| formula | space group | case | functional | remark | result |
|---|---|---|---|---|---|
| NaMgF$_3$ | P6$_3$/mmc | substitutional gold impurity at the magnesium site | ML-HSE06 hybrid DFT | further charges may be stable | (+1/0) charge transition level above the VBM 2.74 eV |
| Ca$_6$SnO$_8$ | Fm$\bar{3}$m | substitutional vanadium impurity at the tin site | ML-r²SCAN with HSE06 band edges | further charges may be stable | (0/-1) charge transition level above the VBM 3.87 eV |
| a-Al$_2$O$_3$/crystalline WRu interface, interfacial oxygen 2 nm⁻² | - | - | ML-r2SCAN meta-GGA | a learned potential made the glass; this method failed a lab check | gate electrode EWF 4.60 eV |
| P4/mmm TiAlN2(001) [rock salt (100)] on Cc Cu2SiS3(010) | - | - | ML-r²SCAN+rVV10 with HSE06 band edges | this method failed a lab check | n-type barrier height 1.19 eV |
| BaZn2Sb2 | Pnma | V on Zn's site | ML-DD-RSH-CAM | further charges may be stable | (+1/0) charge transition level above the VBM 0.01 eV |
| Mg$_2$GaGe | Amm2 | - | ML-r2SCAN meta-GGA | - | shear modulus 32.4 GPa |
| Cs$_2$Hg$_2$AuCl$_3$ | R3 | neutral chlorine monovacancy, Cl-rich chemical potentials | ML-r²SCAN+rVV10 | - | E$_{form}$ 3.23 eV |
| YTaO$_4$($\bar{1}$11)–Pt(001) interface | - | - | ML-r²SCAN+rVV10 with HSE06 band edges | - | n-type barrier height 2.59 eV |
| cubic ZrIr$_3$(110)/hexagonal MnAs(10$\bar{1}$0) stack | - | - | ML-r²SCAN+rVV10 | this method failed a lab check | ideal work of separation 3.52 J m-2 |
| Ca2OIF | C2/m | - | ML-r2SCAN meta-GGA | - | hole effective mass 2.51 m_e |
| K2RbTl3C3O9 | P1 | at 300 K | ML-r2SCAN meta-GGA | - | isotopically pure lattice thermal conductivity 0.47 W m⁻¹ K⁻¹ |
| PbTiO3/NaNbO3 on YInO3(001) | - | - | an ML model of a dielectric-dependent hybrid + SOC | this method failed a lab check | CBO (NaNbO$_3$ − PbTiO$_3$) -0.21 eV |